These calculated values have been blurred a little, so none is exact

monoclinic HfO2 [P21/c], single Lu atom replacing Hf directly beside the Sr_Hf substitutional defect by approximate HSE06 (remark: the host may rearrange around Lu_Hf–Sr_Hf(+2); the host may rearrange around Sr_Hf(+2)) => binding energy (positive if they attract) (Lu_Hf(0) + Sr_Hf(+2) → Lu_Hf–Sr_Hf(+2)) 0.14 eV
HfZrO4 [Pc], one Y atom in place of a host Zr atom and one Mg atom in place of a host Hf atom on neighbouring sites, an ordered alloy by approximate HSE06 (remark: the host may rearrange around Mg_Hf–Y_Zr(+1); the host may rearrange around Mg_Hf(+1); a lower state of Mg_Hf(+1) may be missing; the host may rearrange around Y_Zr(+1)) => binding energy (positive if they attract) (Fermi level at the host's own trapped hole's level) 0.97 eV
wurtzite GaN, iron replacing a gallium atom next to a nitrogen interstitial by approximate HSE06 => equilibrium binding energy at the valence band's top 0.24 eV
diamond cubic Si, Si vacancy adjacent to an interstitial O atom by approximate HSE06 => pair binding energy at total charge +1 1.71 eV
zinc-blende GaAs, complex of Mg at a Ga site and Mg at a Ga site by approximate HSE06 => binding energy (positive if they attract) (between neutral defects) -0.13 eV
α-Al2O3, fluorine at an oxygen site beside carbon on the oxygen site by approximate HSE06 => equilibrium binding energy at mid-gap 0.92 eV
4H-SiC, As on the Si sublattice immediately neighbouring the N_i defect by approximate HSE06 (remark: N_i can rearrange into a lower defect) => binding energy (positive if they attract) (between neutral defects) 1.62 eV
α-quartz SiO2, F substituting for O and N at a site normally held by O side by side by approximate HSE06 (remark: F_O–N_O(+1) has rearranged away from the named sites) => defect-pair binding energy for F_O(+1) + N_O(0) → F_O–N_O(+1) 1.06 eV
cubic diamond (C), complex of interstitial carbon and a carbon atom at an interstitial site by approximate HSE06 => binding energy (positive if they attract) (Fermi level at the valence band's top) 4.92 eV
bixbyite Y2O3, Ca on the Y sublattice directly beside one H atom in an interstitial position by approximate HSE06 => binding energy at E_F = mid-gap 0.29 eV
β-Ga2O3, nearest-neighbour configuration of S at a site normally held by O and a single Li atom replacing Ga by approximate HSE06 (remark: Li_Ga–S_O(+6) may not be converged; S_O(+4) may not be converged; the host may rearrange around S_O(+4)) => binding energy (Fermi level at the host's own trapped hole's level) 6.08 eV
cubic BN, vacancy on the B sublattice and Be at a site normally held by B side by side by approximate HSE06 (remark: Be_B–v_B can rearrange into a lower defect) => binding energy of the -2 complex -0.44 eV